Machine-learning estimates, not calculations

Task: estimate the surrogate r2SCAN+rVV10 result for the rhombohedral Bi(01-12)/tetragonal ZrH2(112) interface.
Answer: work of separation 1.55 J m-2

Task: estimate the surrogate r2SCAN+rVV10 result for the cubic MgPd(111)/hexagonal MgB2(10-11) interface.
Answer: work of separation 2.5 J m-2

Task: estimate the surrogate r2SCAN+rVV10 result for Pmmn Ag3Sn(100) on C2/c Cu6Sn5(001).
Answer: work of separation 1.68 J m-2

Task: estimate the surrogate r2SCAN+rVV10 result for P41212 Ti5Si4(001) on P-4m2 InGaSb2(100) [zincblende (110)] (remark: this method failed a lab check: work of separation).
Answer: work of separation 1.89 J m-2

Task: estimate the surrogate r2SCAN+rVV10 result for the orthorhombic CoB(001)/cubic Au(110) interface.
Answer: work of separation 2.87 J m-2

Task: estimate the surrogate r2SCAN+rVV10 result for the cubic Nb3Sn(111)/hexagonal La(0001) interface.
Answer: work of separation 2.7 J m-2

Task: estimate the surrogate r2SCAN+rVV10 result for the cubic PbTe(100)/cubic MgO(100) interface.
Answer: work of separation 0.38 J m-2

Task: estimate the surrogate r2SCAN+rVV10 result for the tetragonal Pt3Ge(112)/orthorhombic YScO3(001) interface (remark: this method failed a lab check: work of separation).
Answer: work of separation 2 J m-2

Q: What does surrogate r2SCAN+rVV10 give for the cubic NbC(100)/hexagonal Ta2GaC(0001) interface?
A: The work of separation is 4.19 J m-2.

Q: What does surrogate r2SCAN+rVV10 give for the rhombohedral InGaZnO4(11-20)/trigonal BaMg2P2(0001) interface?
A: The work of separation is 1.91 J m-2.

Q: What does surrogate r2SCAN+rVV10 give for the tetragonal NbPd3(112)/tetragonal FePt(101) interface?
A: The work of separation is 4.23 J m-2.

Q: What does surrogate r2SCAN+rVV10 give for the orthorhombic ZrSi(010)/cubic Ag(100) interface?
A: The work of separation is 2.2 J m-2.

Task: estimate the surrogate r2SCAN+rVV10 result for Immm CsO(010) on P21/m ZrS3(001).
Answer: work of separation 0.43 J m-2

Task: estimate the surrogate r2SCAN+rVV10 result for the cubic FeCo(110)/orthorhombic Ca2SnO4(010) interface (remark: this method failed a lab check: work of separation).
Answer: work of separation 2.66 J m-2

Q: What does surrogate r2SCAN+rVV10 give for the rhombohedral BaGeF6(01-12)/tetragonal LaCuOSe(100) interface?
A: The work of separation is 0.54 J m-2.

Task: estimate the surrogate r2SCAN+rVV10 result for P4/mmm BaNb4O6(100) on Fm-3m ThP(100).
Answer: work of separation 2.35 J m-2